* IrSi/Ga2AsSb(110) stack: ML-r2SCAN interfacial energy σ 1.05 J/m2
* Be2B5AsO11 (space group Cm): ML-r2SCAN bulk modulus B0 99 GPa
* monoclinic Mg2(CrO4)(OH)2 (space group C2/c), oxygen-site nitrogen (N_O), optimal growth conditions for forming the defect: ML-r2SCAN with HSE06 band edges (remark: further charges may be stable) defect formation energy E^f for a mid-gap Fermi level 4.40 eV
* bilayer ZnSbSe3: ML-r2SCAN+rVV10 (remark: this method failed a lab check) work of adhesion 0.326 J/m2
* orthorhombic SrIn7Ga2Si2Au5 (space group Cmmm): ML-r2SCAN estimated band gap Eg 0.00 eV
* C2/m TaSb2(001) on Im-3m Cr(111): ML-r2SCAN+rVV10 (remark: this method failed a lab check) interfacial work of separation 3.62 J/m2
* Tl2WO4 (space group P-1), W vacancy, in the growth that favours it most: ML-r2SCAN with HSE06 band edges (remark: further charges may be stable) defect formation energy E^f for a mid-gap Fermi level 3.11 eV
* Mo(110) bonded to YAlO3(100): ML-r2SCAN+rVV10 (remark: this method failed a lab check) interfacial work of separation 1.82 J/m2